(001)-oriented AuSrRbTe surface (space group P4/mmm, No. 123) | ML-r2SCAN+rVV10 | surface energy γ 0.34 J/m^2
RhO₂ in contact with AlGaAs₂ (001) | ML-r2SCAN with HSE06 band edges (remark: this method failed a lab check) | E_c − E_F at the interface 1.51 eV
Au₅Pd₆V (space group Immm, No. 71) | ML-DFT-r2SCAN | plasma frequency ω_p 3.41 eV
(100)-oriented CuHf₂As surface (space group P2₁/m, No. 11) | ML-RPBE | DFT-RPBE adsorption energy E_ads of Cl -1.93 eV
a-SiO₂/a-HfO₂ (oxide layer: 75% Ga + 25% V) | ML-DFT-r2SCAN (remark: a learned potential made the glass; this method failed a lab check; the HfO2 is largely crystalline) | threshold voltage shift ΔV_th 0.076 V
S impurity in HCP Co at T = 650 K | ML-DFT-r2SCAN | intergranular segregation free energy -0.95 eV
Li2SnS3 (space group C2/c) | ML-DFT-r2SCAN (remark: without LO-TO splitting) | ω_max(Γ) 361 cm^-1
Hf₂Ni in contact with ZnS (110) | ML-r2SCAN with HSE06 band edges (remark: this method failed a lab check) | E_c − E_F at the interface 0.97 eV
In0.1875Ga0.8125Sb/In0.125Al0.875Sb on InAs0.6875P0.3125(001) | ML-HSE06 + SOC (remark: this method failed a lab check) | band offset CBM(In₀.₁₂₅Al₀.₈₇₅Sb) − CBM(In₀.₁₈₇₅Ga₀.₈₁₂₅Sb) 0.32 eV
(010)-oriented Cu₄NiSr₃Y₂ surface (space group Cmcm, No. 63) | ML-DFT-r2SCAN | surface energy γ 0.42 J/m^2
K3Ga2P3 (space group P21/m), Si on Ga's site | ML-r2SCAN+rVV10 with HSE06 band edges (remark: further charges may be stable) | trap level E_t − E_v (0/+) 1.79 eV
AlAs0.625P0.375/MgS0.5Te0.5 on InAs(001) | ML-HSE06 + SOC (remark: this method failed a lab check) | band offset VBM(AlAs₀.₆₂₅P₀.₃₇₅) − VBM(MgS₀.₅Te₀.₅) 0.77 eV
OsSe₂ bilayer | ML-r2SCAN+rVV10 (remark: this method failed a lab check) | work of separation 0.443 J/m^2
amorphous Bi61Te27Mg7K5 oxide | ML-r2SCAN with HSE06's shift (remark: a learned potential made the glass; this method failed a lab check) | estimated optical band gap E_g from the Tauc plot 3.35 eV
Al₂SiTe (space group I-42d, No. 122), N replacing Te, defect formation energy minimized over growth conditions | ML-r2SCAN+rVV10 with HSE06 band edges (remark: further charges may be stable) | midgap formation energy 3.06 eV
Sc₂AsTe (space group P6₃/mmc, No. 194) | ML-r2SCAN+rVV10 | formation enthalpy -1.55 eV/atom
ordered Mg₅.₇₅Zn₀.₂₅SbAsN₂ (space group Pmm2, No. 25) | ML-DFT-r2SCAN | total (electronic + ionic) dielectric constant 25.4
PtLaSi₃ (space group I4mm, No. 107) | ML-PBEsol + SOC | electrical resistivity at 300 K 22.6 μΩ-cm
glassy Nb₃₀Se₄₇Si₂₃ | ML-r2SCAN+rVV10 (remark: a learned potential made the glass) | energy of formation -0.53 eV/atom
Ga₃Te₂S (space group Cm, No. 8) | ML-r2SCAN+rVV10 (remark: without LO-TO splitting) | ω_max(Γ) 342 cm^-1
TaLi₂GeO₅ (space group Pmc2₁, No. 26) | ML-DFT-r2SCAN | formation enthalpy -2.41 eV/atom
zinc blende-type BP (110)/Sn (100) interface | ML-r2SCAN+rVV10 with HSE06 band edges | E_c − E_F at the interface 1.33 eV
PbFCl-type NdSF | ML-DFT-r2SCAN | electronic contribution to the dielectric constant from r2SCAN 5.40
LuBi3O6 (space group P2/c) | ML-DFT-r2SCAN | total (electronic + ionic) dielectric constant 33.2
(10-17)-oriented Sr₂K₅ surface (space group R-3m, No. 166) | ML-DFT-r2SCAN | WF 2.31 eV
FeGa₈CrSc₈Er₄ (space group P4/mmm, No. 123) | ML-DFT-r2SCAN | plasma frequency ω_p 2.26 eV
Sn₃As₄RuO₁₂ (space group P6₃/mmc, No. 194) | ML-DFT-HSE06 | estimated energy band gap 2.79 eV
NiB (010) contact on TiS₂ (0001) | ML-r2SCAN+rVV10 with HSE06 band edges (remark: this method failed a lab check) | E_c − E_F at the interface 0.25 eV
TiVSi4Mo5Ru2 (space group P4/mmm), (001) surface | ML-DFT-r2SCAN | WF 3.87 eV
P4/nmm ZrS(001) on R-3m KNdTe2(0001), fit 2 | ML-r2SCAN+rVV10 (remark: this method failed a lab check) | work of separation 0.21 J/m^2
TlVCl6 (space group C2/c) | ML-r2SCAN+rVV10 | estimated energy band gap 0.99 eV
glassy Ge₃₆S₆Sb₆Se₂₈Te₂₄ | ML-DFT-HSE06 (remark: a learned potential made the glass) | estimated energy gap excluding band tails 1.61 eV